Within ML-r²SCAN, Ra7SrCl16 (Fm-3m) is found to have a clamped-ion dielectric permittivity ε(∞) of 2.75.
Within ML-r²SCAN, the (100) surface of Mg3Al2N4 (C2/c) (from the bulk band edges) is found to have an E_vac − E_VBM of 3.69 eV.
Within ML-r²SCAN+rVV10, a (0001)-oriented surface of Rb4Ag13 (R-3m) is found to have a WF of 2.12 eV.
the InP/In0.1875Al0.8125P0.0625Sb0.9375 interface, strained to GaSb (001) was studied in ML-HSE06 with spin–orbit coupling (remark: this method failed a lab check), where its valence-band offset (InP minus In0.1875Al0.8125P0.0625Sb0.9375) equals -0.54 eV.